Approximate values from a learned model for materials that may not exist (not calculations):

Ra2SrCaSb2O (Immm) by ML-r²SCAN with spin–orbit coupling -> spin-splitting energy ΔE (CB) 0.0 meV
Ba3La2Sb5AsSe3 (P-1) by ML-r²SCAN with spin–orbit coupling -> spin-splitting energy ΔE (CB) 0.0 meV
B4H7NO2S (P212121) by ML-r²SCAN with spin–orbit coupling -> spin-splitting energy ΔE (CB) 0.0 meV
Al2VPO8 (Pm-3m) by ML-r²SCAN with spin–orbit coupling -> spin-splitting energy ΔE (CB) 0.0 meV
KCsZrTe3 (P21/m) by ML-r²SCAN with spin–orbit coupling -> spin-splitting energy ΔE (CB) 0.0 meV
PtGaCl7 (P21/c) by ML-r²SCAN with spin–orbit coupling -> spin-splitting energy ΔE (CB) 0.0 meV
CuTaO3 (Pnma) by ML-r²SCAN with spin–orbit coupling -> spin-splitting energy ΔE (CB) 0.0 meV
Cu4H2Rb2O4 (P21/c) by ML-r²SCAN with spin–orbit coupling -> spin-splitting energy ΔE (CB) 0.0 meV